Rough figures, taken from calculations and perturbed at random.

Our approximate HSE06 hybrid DFT estimate of the binding energy (positive if they attract) (between neutral defects) for the S_O–Sn_Zn center in O1 Zn1 is -0.43 eV.
Within the approximate PBE0 approximation, the binding energy (positive if they attract) (C_O(+4) + Li_i(+1) → C_O–Li_i(+5)) for the C_O–Li_i center in β-Ga2O3 (C2/m) (remark: C_O–Li_i(+5) may not be converged; the host may rearrange around C_O–Li_i(+5)) takes the value -1.7 eV.
For substitutional B on the Al or Ga site at the Al0.25Ga0.75As/GaAs(001) heterointerface (1.56×10¹⁴ per cm²), the segregation energy (from the interior of GaAs) at the approximate r2SCAN meta-GGA level of theory is -0.04 eV.
For reference, the approximate r2SCAN meta-GGA migration barrier (along [0 0 1]) for diffusion of interstitial W in zircon-type ZrSiO4 (I41/amd, doubly positive, unpaired electrons: 2) (remark: If the spin changes on the way, to 0 unpaired electrons, the barrier in r2SCAN could be as low as 0.99 eV; If the spin changes on the way, to 0 unpaired electrons, the barrier in HSE06 could be as low as 1.05 eV) is 1.1 eV.
Checked the approximate r2SCAN meta-GGA metastable transition level above valence band (0/-1) for Li on Zn's site next to a vacancy of Se in zinc-blende ZnSe (F-43m) and got about 1.09 eV.
Method: approximate HSE06 hybrid DFT; property: partition energy (inside In0.5Ga0.5P less inside GaAs); structure: Cd in place of Ga or In at the interface of In0.5Ga0.5P on GaAs(001) (1.56×10¹⁴ per cm²); value: 0.08 eV.
This section concerns a vacancy of F next to a vacancy of F in CaF2 (Fm-3m), whose transition level above valence band (+2/+1) in approximate HSE06 hybrid DFT is about 5.89 eV.
Question: For Fe in place of Ga or In at the interface of In0.5Ga0.5P on GaAs(001) (1.56×10¹⁴ per cm²), what is the segregation energy (from the interior of GaAs) in approximate r2SCAN meta-GGA? Answer: about -0.19 eV.
What does approximate HSE06 with spin–orbit coupling give for the segregation energy from the bulk of substitutional B on Si site 4 (3 Ti and 3 Si neighbors) in layer 2 of the a-Ti0.50Si0.50/Si interface (sample 14)? about -0.8 eV.
The table lists the approximate HSE06 hybrid DFT transition level above valence band (-2/-3) for the V_O–H_i center in monoclinic HfO2 (remark: at or just beyond a band edge in HSE06) as 5.41 eV.
[approximate r2SCAN meta-GGA] The energy relative to the main interface site (in place of Si, in the second atomic layer of Si0.75Ge0.25) for B in place of Ge or Si at the interface of Si0.75Ge0.25 on Si(001) (1.69×10¹⁴ per cm²) (remark: the alloy is an ordered stand-in) is about -0.01 eV.
Approximate r2SCAN meta-GGA | Zr migration by the vacancy mechanism in Ga2O3 (C2/m, β-phase, on Ga's site, paired with a vacancy of Ga, charge -2) (remark: r2SCAN's barrier changed by -0.36 eV from the smaller supercell to the larger, so it may not be converged in the cell's size) | top of the highest hop in which the guest moves | about 2.48 eV
The entry for Al on Sc's site next to a vacancy of O in cubic Sc2O3 (Ia-3) records the approximate PBE0 binding energy (positive if they attract) (Al_Sc(0) + v_O(0) → Al_Sc–v_O(0)) as about -0.21 eV.
